A fitted model's guesses

crystal; symmetry; case; functional; remark; result
Ge₂SbTe; Cmcm, No. 63; -; ML-r2SCAN+rVV10; -; least unscreened plasma energy over polarisations 3.27 eV
CaTiAl₂BS; Cmm2, No. 35; -; ML-r²SCAN; -; mean sound speed 5.01 km/s
LaIn₃I₆; P2₁/c, No. 14; -; ML-r2SCAN+rVV10; -; electron density of states mass 5.3 m_e
MgMnZnSnO₆; P2₁, No. 4; -; ML-r2SCAN+U; -; net moment 0.064 μB/atom
K₃LiBe₂H₈; P-3m1, No. 164; -; ML-r²SCAN; -; electron mass (along c) 0.78 m_e
NaBi4SbAs; R3m; -; ML-r2SCAN+rVV10; -; lowest plasmon 13.7 eV
Y₈ZrTa₇N₈; I-4m2, No. 119; -; ML-r²SCAN; -; plasmonic quality −ε1/ε2 at 633 nm 0.09
CaGaCuSn; P2₁/m, No. 11; -; ML-r²SCAN; -; interband ε2 (1.5 eV) 21.2
Eu3Dy2Mn3Fe9Si7; Pm; -; ML-r²SCAN; -; cohesive energy 4.50 eV/atom
GeAg₂Au; Cmcm, No. 63; -; ML-r²SCAN; -; states at Fermi level with spin-orbit coupling 0.286 per eV per atom
RuAl₄; Pnnm, No. 58; -; ML-r2SCAN+rVV10; -; density 4.38 g/cm³
CaMg2As2; P-3m1; O on As's site; ML-HSE; further charges may be stable; transition level below conduction band (+1/0) 0.40 eV
Al₂RhB₂; Pnnm, No. 58; -; ML-r²SCAN; -; highest plasma frequency 5.51 eV
Zn₆Co₃Ag₄Rh₂; C2/m, No. 12; -; ML-r²SCAN; -; Young's modulus 119 GPa
La₂SeO₂; I4/mmm, No. 139; -; ML-r2SCAN shifted to the HSE06 gap with spin–orbit coupling; -; refractive index at 589 nm (along c) 2.35
MgScTi3V3O8; R-3m; -; ML-r²SCAN; -; cohesive energy 6.23 eV/atom
Dy₃Sc₂S₇; C2/m, No. 12; -; ML-r²SCAN; -; universal anisotropy index 0.35
Tl₆MoO₆; R-3, No. 148; -; ML-r²SCAN; -; distance to the next conduction band of its spin 0.04 eV
HfGeS₃; Pnma, No. 62; -; ML-r2SCAN and r2SCAN+rVV10; -; ionic permittivity 8.5
ScNi₂O₂(AsO₄); Cmc2₁, No. 36; -; ML-r²SCAN; -; largest longitudinal g 24 mV m/N
Ho₃Pd₄Se₄; I-4, No. 82; -; ML-r²SCAN; -; wavelength (dip in reflectance) 494 nm
Sc4Rh3F; R-3m; -; ML-r²SCAN; -; density 6.53 g/cm³
Y₃In₂RhSb₃; Pnma, No. 62; neutral yttrium vacancy defect; ML-r²SCAN; -; change of the net moment by a vacancy 0.001 μB
MnTe; P6₃/mmc, No. 194; tellurium vacancy defect, growth conditions giving the lowest defect formation energy; ML-r2SCAN+rVV10 with HSE06 band edges; further charges may be stable; formation energy with Fermi level at valence band top (charge 0) 2.11 eV